Estimates, from a fitted model

For each compound: ML-estimated total thermal conductivity [W/mK]; ML-estimated volume per atom [Å³/atom]; ML-estimated enthalpy of formation [eV per atom]; ML-estimated Debye temperature Θ_D [kelvins]
Co2Cl3H3SrO9 1.70 12.85 -1.0 325
CdAg2SiSe4 0.430 25.0 -0.43 184
ZrAl2CdSi3 18.8 18.34 -0.31 417
Li0.04Mg0.96 109 23.2 -0.02 402
Na2MgSnS4 1.60 23.0 -1.2 270
Ga4S3 [Pnnm, orthorhombic] 1.90 21.0 -0.72 309
Co5AsB2 12.4 9.76 -0.27 431
Cu3BiS4 1.79 20.1 -0.29 236
K3Ni3As2 [R-3m, rhombohedral] 9.4 23.8 -0.35 213
MnNbS3 3.61 18.14 -1.2 306
MgGe2Y2 13.3 22.3 -0.9 376
V7Ru2 47.4 13.53 -0.28 475
Eu2SiO5 4.25 13.36 -3.4 399
MnZn5In6 [Cmmm, orthorhombic] 24.6 20.0 -0.04 212
Ca2Tb3Sb3O14 [R-3m, rhombohedral] 2.09 12.89 -2.9 483
Mn3Si2S6 2.93 19.87 -0.9 287